Crystal  Symmetry  System  Theory  Remark  Acceptor ionization energy (-/0) [eV]
AlGa3As4  No. 215  As vacancy (VAs)  ML-DD-RSH-CAM  further charges may be stable  1.11
SrAl2Sb2O7  R32  N on O's site  ML-r²SCAN with HSE06 band edges  further charges may be stable  2.13
GaAlP2  P-4m2  Mg on Al's site  ML-HSE06  further charges may be stable  0.05
Cu2InAlTe4  I-42m  N on Te's site  ML-r²SCAN+rVV10 with HSE06 band edges  further charges may be stable  0.02
Mg2AuO2Cl  No. 166  Au antisite on the Cl site (AuCl)  ML-DD-RSH-CAM  further charges may be stable  2.47
SrPuF6  No. 67  F-site O (OF)  ML-r²SCAN with HSE06 band edges  further charges may be stable  2.75
Ba3Sb2O  No. 55  O-site C (CO)  ML-r²SCAN+rVV10 with HSE06 band edges  further charges may be stable  0.46
CsAs2Se3  Pnma  Br on Se's site  ML-DD-RSH-CAM  further charges may be stable  1.56
MgTiN2  No. 122  interstitial Ti (Ti(i))  ML-r²SCAN with HSE06 band edges  further charges may be stable  3.40
Ag2HgSiSe4  Pmn21  Ag on Hg's site  ML-r²SCAN with HSE06 band edges  further charges may be stable  0.06
ZrWO4  No. 12  W antisite on the Zr site (WZr)  ML-HSE06  further charges may be stable  1.69
CuZn2AlS4  No. 121  Al vacancy (VAl)  ML-HSE06  further charges may be stable  0.90
In6Se3S2  No. 11  Se antisite on the S site (SeS)  ML-HSE06  further charges may be stable  0.79
Ca2BiO2(PO4)  No. 36  Bi-site Pb (PbBi)  ML-HSE06  further charges may be stable  1.33
C11H7Co2N3O7  P-1  O vacancy  ML-r²SCAN with HSE06 band edges  further charges may be stable  2.40
CuGaCr4Se8  No. 216  Ga antisite on the Cu site (GaCu)  ML-HSE06  further charges may be stable  1.30